According to ML-DFT-r2SCAN, Ti4Pd7C12N12 [Cm] has a bulk modulus of 57 GPa.

At the ML-DFT-r2SCAN level, Mg4Sc7TiIn4 [P-3m1] shows an estimated band gap of 0.00 eV.

According to ML-DFT-HSE06, triclinic KNaZnCl₄ [P1, No. 1] has an estimated band gap of 5.89 eV.

At the ML-DFT-r2SCAN level, Al₃Lu on a HfSiO₄ substrate (remark: a learned potential made the glass) shows a unrelaxed work of separation of 1.61 J/m².

According to ML-DFT-r2SCAN, monoclinic LuIn₄As₄P₅ [P2₁, No. 4] has a mean linear thermal expansion at 300 K of 6.3 ppm/K.

According to ML-DFT-r2SCAN, the (111) surface of NaBi3O4I2 [Amm2] has an ionization energy of 5.79 eV.

At the ML-r2SCAN+rVV10 level, P63/mmc MoS2(0001) on P4/mmm FeNi(100) (remark: this method failed a lab check) shows a work of separation of 1.53 J/m².

According to ML-r2SCAN+rVV10 with HSE06 band edges, Al3Sc(111) on LaGaO3(120) (orthorhombic perovskite structure) has an electron barrier of 1.81 eV.